Estimates, from a fitted model

For each compound: ML-estimated band gap [electronvolts]; ML-estimated Debye temperature θ_D [K]; ML-estimated atomic volume [Å³]; ML-estimated temperature of fusion [kelvins]; ML-estimated thermal conductivity λ [W/(m K)]
ZnGeSb2: 0.54 260 28.1 770 7.4
Hg3PS4Cl: 2.64 160 23.8 797 0.482
Sr3Ta2ZnO9: 4.47 360 12.89 2079 2.32
BiSeI0.94F0.06: 1.17 130 32.0 812 0.61
SnZr0.47Ti0.53Se3: 0.73 200 24.8 1153 0.77
EuScAuS3: 1.65 230 21.2 1537 1.13
VIn3CuO8: 2.16 400 12.23 1602 3.04
Zr3Ti0.98H0.02O8: 3.85 560 11.21 2223 3.07